Lu6MoO12 (R-3) by ML-r²SCAN => gap slope with pressure -17 meV/GPa
CaBi4Te7 (P-3m1) by ML-r²SCAN => gap slope with pressure -113 meV/GPa
BaCo(PO4)2 (R-3) by ML-r2SCAN+U => gap slope with pressure -1 meV/GPa
SiRuSe2F16 (Pmc2_1) by ML-r2SCAN+rVV10 => gap slope with pressure -8 meV/GPa
BaNi2BiF9 (C2/m) by ML-r²SCAN => gap slope with pressure 5 meV/GPa
Rb7InAs8 (Pm-3m) by ML-r²SCAN => gap slope with pressure 55 meV/GPa
Tb3Cr2Ga2Ag3Se12 (P2_1/c) by ML-r²SCAN (remark: 4f levels left out) => gap slope with pressure -3 meV/GPa
BaSrMo2O8 (P-1) by ML-r²SCAN => gap slope with pressure -10 meV/GPa
Li3(TeSe3)(SeH) (C2/c) by ML-r2SCAN+rVV10 => gap slope with pressure -94 meV/GPa
TaZnRuAl (F-43m) by ML-r²SCAN => gap slope with pressure 1 meV/GPa
CdGeAsP (Cc) by ML-r2SCAN+rVV10 => gap slope with pressure 91 meV/GPa
BiZrTaO6 (P-31c) by ML-r²SCAN => gap slope with pressure -30 meV/GPa
BeGaH2F3 (R3) by ML-r²SCAN => gap slope with pressure -5 meV/GPa
Ba12Mg17O29 (F-43m) by ML-r²SCAN => gap slope with pressure 21 meV/GPa
PtAs2 (P2_1/c) by ML-r²SCAN => gap slope with pressure 27 meV/GPa
(C6H4O2)(C6Cl2F4) (P-1) by ML-r2SCAN+rVV10 => gap slope with pressure -82 meV/GPa